Q: What does ML-r2SCAN+rVV10 with HSE06 band edges give for cubic GaN(110) grown on BaHBr(101)?
A: The valence band offset Ev(GaN) − Ev(BaHBr) is 0.56 eV.

Q: What does ML-r2SCAN+rVV10 with HSE06 band edges give for Cmc21 Bi2GeO5(100) on P-3m1 Pr2O2S(0001) (remark: 4f levels left out)?
A: The valence band offset Ev(Bi2GeO5) − Ev(Pr2O2S) is -1.06 eV.

Task: estimate the ML-r2SCAN+rVV10 with HSE06 band edges result for GaP(100) grown on NaHoS2(10-14) (remark: 4f levels left out).
Answer: valence band offset Ev(GaP) − Ev(NaHoS2) 1.57 eV

Task: estimate the ML-r2SCAN+rVV10 with HSE06 band edges result for AlInAs2(100) [zincblende (110)] grown on ThO2(111).
Answer: valence band offset Ev(AlInAs2) − Ev(ThO2) 3.33 eV

Task: estimate the ML-r2SCAN+rVV10 with HSE06 band edges result for LaN(100) grown on cubic PbTiO3(100).
Answer: valence band offset Ev(LaN) − Ev(PbTiO3) 1.05 eV

Task: estimate the ML-r2SCAN+rVV10 with HSE06 band edges result for Ca2SiO4(100) grown on TiS3(10-1).
Answer: valence band offset Ev(Ca2SiO4) − Ev(TiS3) -0.92 eV

Q: What does ML-r2SCAN+rVV10 with HSE06 band edges give for InSe(0001) [P-6m2] grown on Ge2ON2(100)?
A: The valence band offset Ev(InSe) − Ev(Ge2ON2) is 2.52 eV.

Task: estimate the ML-r2SCAN+rVV10 with HSE06 band edges result for AgGaSe2(101) grown on Bi2Te3(0001).
Answer: valence band offset Ev(AgGaSe2) − Ev(Bi2Te3) -0.04 eV

Q: What does ML-r2SCAN+rVV10 with HSE06 band edges give for Fm-3m NaF(100) on P43212 ZnP2(001), fit 2?
A: The valence band offset Ev(NaF) − Ev(ZnP2) is -4.54 eV.

Task: estimate the ML-r2SCAN+rVV10 with HSE06 band edges result for LaScO3(100) grown on BeS(110).
Answer: valence band offset Ev(LaScO3) − Ev(BeS) -1.62 eV

Task: estimate the ML-r2SCAN+rVV10 with HSE06 band edges result for KLuS2(10-14) grown on CdZnTe2(100) [zincblende (110)].
Answer: valence band offset Ev(KLuS2) − Ev(CdZnTe2) -0.99 eV

Q: What does ML-r2SCAN+rVV10 with HSE06 band edges give for Fddd Ag2SO4(111) on Fd-3m Si(100), fit 2?
A: The valence band offset Ev(Ag2SO4) − Ev(Si) is -1.98 eV.

Task: estimate the ML-r2SCAN+rVV10 with HSE06 band edges result for CaO2H2(0001) grown on MgAl2C2(0001).
Answer: valence band offset Ev(CaO2H2) − Ev(MgAl2C2) -4.03 eV

Q: What does ML-r2SCAN+rVV10 with HSE06 band edges give for I4/mmm Cs2HgO2(001) on Fm-3m Li2Se(110)?
A: The valence band offset Ev(Cs2HgO2) − Ev(Li2Se) is 1.68 eV.

Task: estimate the ML-r2SCAN+rVV10 with HSE06 band edges result for BaSrTi2O6(100) [perovskite (110)] grown on CeO2(111).
Answer: valence band offset Ev(BaSrTi2O6) − Ev(CeO2) -0.02 eV

Task: estimate the ML-r2SCAN+rVV10 with HSE06 band edges result for hexagonal GaN(11-20) grown on CaZn2P2(10-11).
Answer: valence band offset Ev(GaN) − Ev(CaZn2P2) -1.71 eV